Surrogate-model predictions

- wurtzite GaN, C substituting for Ga paired with a Fe interstitial: ML-estimated HSE06 energy released by the reaction C_Ga(+1) + Fe_i(0) → C_Ga–Fe_i(+1) 1.49 eV
- diamond, Br_C-Mg_C complex: surrogate HSE06 defect-pair binding energy for Br_C(+1) + Mg_C(0) → Br_C–Mg_C(+1) 5.51 eV